Surrogate-model predictions

film of indium (101) on Co₂FeAl (111) | ML-r²SCAN+rVV10 | interfacial work of separation: 2.6 J/m²
Pm-3m LaB6(111) on Fddd Ag2SeO4(001) | ML-r²SCAN+rVV10 (remark: this method failed a lab check: work of separation) | interfacial work of separation: 1.4 J/m²
I-42m Cu2HgGeS4(001) on P-43m Cu3TaSe4(100) | ML-r²SCAN+rVV10 | interfacial work of separation: 0.7 J/m²
film of LaCd (110) on barium tungstate (001) | ML-r²SCAN+rVV10 (remark: this method failed a lab check: work of separation) | interfacial work of separation: 0.8 J/m²
film of silica (100) [P4₁2₁2] on lutetium nitride (100) | ML-r²SCAN+rVV10 | interfacial work of separation: 2.3 J/m²
film of strontium selenide (100) on strontium orthotitanate (001) | ML-r²SCAN+rVV10 | interfacial work of separation: 0.5 J/m²
film of AlB2-type yttrium disilicide (101̄0) on ScRh₃ (110) | ML-r²SCAN+rVV10 | interfacial work of separation: 4.5 J/m²
film of BST50 (110) [perovskite (100)] on AlInN₂ (100) [wurtzite (11-20)] | ML-r²SCAN+rVV10 | interfacial work of separation: 2.7 J/m²